Estimated by a model fitted to DFT

With ML-r2SCAN+rVV10, we obtain for the cubic HfB<sub>12</sub>(110)/face-centered cubic Pt(111) interface a work of interfacial separation of 5.05 J/m².
Calculations on the cementite-type Cr<sub>3</sub>C(010)/tetragonal CuGaSe<sub>2</sub>(101) interface with ML-r2SCAN+rVV10 (remark: this method failed a lab check: work of separation) yield a work of interfacial separation of 3.01 J/m².
With ML-r2SCAN+rVV10, we obtain for the rutile-type IrO<sub>2</sub>(110)/rhombohedral LiPb(11-20) interface a work of interfacial separation of 2.26 J/m².
Calculations on P42/mnm IrO2(110) on P63/mmc NiSb(10-10) with ML-r2SCAN+rVV10 yield a work of interfacial separation of 1.53 J/m².